Estimated by a model fitted to DFT

When a film of WP2(021) on NaN3(01-12) is calculated with ML-predicted r2SCAN+rVV10 (remark: this method failed a lab check: work of separation), the work of separation per unit area is 0.32 J/m^2.
We ran ML-predicted r2SCAN+rVV10 on a film of LaCuO2(01-12) on MgCl2(0001) and found that its work of separation per unit area is 0.28 J/m^2.
We ran ML-predicted r2SCAN+rVV10 on P63/m Nb3Se4(10-10) on Pm-3m CoGa(110) and found that its work of separation per unit area is 1.54 J/m^2.
When a film of Pd3S(111) on YB2(10-11) is calculated with ML-predicted r2SCAN+rVV10, the work of separation per unit area is 3.3 J/m^2.
When a film of Pd(100) on NiAl(110) is calculated with ML-predicted r2SCAN+rVV10, the work of separation per unit area is 4.18 J/m^2.
When a film of AlTi4N3(0001) on Bi2O2Te(112) is calculated with ML-predicted r2SCAN+rVV10 (remark: this method failed a lab check: work of separation), the work of separation per unit area is 4.32 J/m^2.
When a film of HfB2(10-11) on TiO2(110) (P4_2/mnm) is calculated with ML-predicted r2SCAN+rVV10 (remark: this method failed a lab check: work of separation), the work of separation per unit area is 1.54 J/m^2.
We ran ML-predicted r2SCAN+rVV10 on a film of Ti2AlN(0001) on Au(100) and found that its work of separation per unit area is 4.51 J/m^2.